TiPdCu2 (P4/mmm) was studied in ML-r2SCAN, where its interband contribution to ε2 at 0.5 eV equals 41.6.
Within ML-r2SCAN, tetragonal CoCu3 (I4/mmm) is found to have an interband contribution to ε2 at 0.5 eV of 66.
Ba3CaMg4 (P4/mmm) was studied in ML-r2SCAN, where its interband contribution to ε2 at 0.5 eV equals 64.
Within ML-r2SCAN, hexagonal W4Zn3 (P6/mmm) is found to have an interband contribution to ε2 at 0.5 eV of 60.
Li3Mn3Sn2 (P-3m1) was studied in ML-r2SCAN, where its interband contribution to ε2 at 0.5 eV equals 27.6.
Within ML-r2SCAN, monoclinic Sr2Zn6Ag12W3 (Pm) is found to have an interband contribution to ε2 at 0.5 eV of 94.
Within ML-r2SCAN, tetragonal YAlIn3 (I4mm) is found to have an interband contribution to ε2 at 0.5 eV of 69.
hexagonal Te3MgAl3Ge2 (P-62m) was studied in ML-r2SCAN, where its interband contribution to ε2 at 0.5 eV equals 4.9.